compound & symmetry & theory & conduction spin splitting [meV] \\
\hline
CuTi2O2(PO4)2 & P21/c & ML-r²SCAN with spin–orbit coupling & 0.0 \\
RbNa3(SeO4)2 & P-3m1 & ML-r²SCAN with spin–orbit coupling & 0.0 \\
NaPBr$_{6}$ & R-3 & ML-r²SCAN with spin–orbit coupling & 0.0 \\
Cs2Sc2HfSe6 & C2/m & ML-r²SCAN with spin–orbit coupling & 0.0 \\
C$_{6}$H$_{9}$NO$_{4}$ & P2$_{1}$2$_{1}$2$_{1}$ & ML-r²SCAN with spin–orbit coupling & 0.0 \\
Ca$_{2}$Mg$_{7}$Al$_{3}$P$_{9}$ & P1 & ML-r²SCAN with spin–orbit coupling & 0.1 \\
TlHgIrCl$_{6}$ & P312 & ML-r²SCAN with spin–orbit coupling & 56.3 \\
K$_{2}$Rb$_{2}$IBr$_{2}$Cl & P2$_{1}$2$_{1}$2 & ML-r²SCAN with spin–orbit coupling & 0.0 \\
K4US5 & I-4m2 & ML-r²SCAN with spin–orbit coupling & 1.0 \\
Cs$_{2}$NiH$_{6}$ & Fm-3m & ML-r²SCAN with spin–orbit coupling & 0.0 \\
BaH4C4O4 & C2/c & ML-r²SCAN with spin–orbit coupling & 0.0 \\
Ca$_{2}$Y$_{3}$AlSn$_{2}$S$_{10}$ & C2 & ML-r²SCAN with spin–orbit coupling & 2.7 \\
CsLi$_{2}$Ca$_{6}$Bi$_{3}$P$_{2}$ & P6$_{3}$/mmc & ML-r²SCAN with spin–orbit coupling & 0.0 \\
CsRb(IO$_{3}$)$_{2}$ & I-42m & ML-r²SCAN with spin–orbit coupling & 78.5 \\
SrIn$_{2}$SnF$_{6}$ & R3 & ML-r²SCAN with spin–orbit coupling & 6.0 \\
Er$_{4}$O$_{4}$S$_{3}$ & Amm2 & ML-r²SCAN with spin–orbit coupling & 0.0 \\